# Learned estimates of DFT results for materials that may not exist (not calculations)

Ca<sub>4</sub>C<sub>3</sub>O<sub>10</sub> (Pbca, no. 61), (001) surface, from the bulk band edges by ML-r2SCAN => ionization energy 5.5 eV
PTeCl (C2/m, no. 12) by ML-r2SCAN+rVV10 (remark: without LO-TO splitting) => highest zone-center phonon frequency 407 cm-1